1. amorphous Al70Mg13Fe11Si6 oxide: ML-r2SCAN (remark: a learned potential made the glass) energy of formation per atom -2.98 eV atom⁻¹
2. Tl (0001)/WB (110) interface: ML-r²SCAN+rVV10 (remark: this method failed a lab check) reversible work per unit area to separate the interface into two free surfaces 1.42 J m⁻²
3. PbGeO3/NaSbO3 on Ba0.5Sr0.5ZrO3(001): an ML model of a dielectric-dependent hybrid + SOC (remark: this method failed a lab check) ΔE_c (NaSbO3 relative to PbGeO3) 0.31 eV
4. Rb2ZnSi3O8 (P1, no. 1): ML-r2SCAN predicted E_g 4.67 eV
5. HfN (100)/1L WSe2 contact: ML-r²SCAN+rVV10 W_ad (unrelaxed) 1.15 J m⁻²
6. TiPd14Au (P4/mmm): ML-r2SCAN formation enthalpy -0.19 eV atom⁻¹
7. Ba2CaTeO6 (P21/c, no. 14), at 300 K: ML-r2SCAN isotopically pure lattice thermal conductivity 1.70 W/(m·K)
8. GaLa3P4 (Pmn21, no. 31), P-on-La antisite defect (PLa): ML-r²SCAN with HSE06 band edges (remark: further charges may be stable) (+/0) CTL above the VBM 0.41 eV
9. GaN (10-10)/Au3Cu interface: ML-r²SCAN with HSE06 band edges (remark: this method failed a lab check) Schottky barrier Φ_n 1.38 eV
10. C4H4CoIN2S (P-1, no. 2): ML-r²SCAN+rVV10 effective mass of electrons 10.6 m₀
11. LuTi2CdBi2 (I-42d, no. 122): ML-r²SCAN+rVV10 predicted E_g 0.00 eV
12. LaY2Sn6Pd9 (P63/mmc), (10-14) surface: ML-r2SCAN workfunction 3.96 eV
13. YF3 (P63cm): ML-r²SCAN+rVV10 effective mass of electrons 6.2 m₀
14. Sr2ZnMoO6 (I4/m): ML-r2SCAN (remark: without LO-TO splitting) highest Γ-point phonon frequency 810 cm⁻¹
15. SrOsO3 (C2/c, no. 15), O vacancy diffusion, path: the easiest: ML-r²SCAN on a learned potential's paths activation energy for migration 1.91 eV
16. Sc3In on 3C-SiC(001): ML-r2SCAN γ_int 1.02 J m⁻²
17. Zn4Ta2O9 (P-3c1, no. 165), neutral vacant Zn site (VZn), Zn-rich: ML-r2SCAN ΔE_f 5.90 eV
18. amorphous W72C16Ti12 oxide: ML-r²SCAN+rVV10 (remark: a learned potential made the glass) ΔE_form -2.29 eV atom⁻¹
19. InGaAs2 (001)/ScGa3 interface: ML-r2SCAN γ_int 0.25 J m⁻²
20. Si4P2Rh3 (P63/m, no. 176): ML-r²SCAN, quasi-harmonic to first order α_V/3 at 300 K (r2SCAN) 6.7 10⁻⁶/K
21. LiCoGe2Te3 (Cm, no. 8): ML-HSE06 static ε_r 51.4
22. CdZnTe2 (P-4m2, no. 115), Cr dopant on a Zn site (CrZn), in the growth that favours it most: ML-r²SCAN+rVV10 with HSE06 band edges (remark: further charges may be stable) formation energy with the Fermi level at midgap 0.75 eV
23. Sn (101)/1L Bi2Te3 contact: ML-r²SCAN+rVV10 with HSE06 band edges (remark: this method failed a lab check) Schottky barrier Φ_n -0.65 eV
24. IrCuZn2 (P4/mmm), (111) surface: ML-r2SCAN surface energy per unit area 1.53 J m⁻²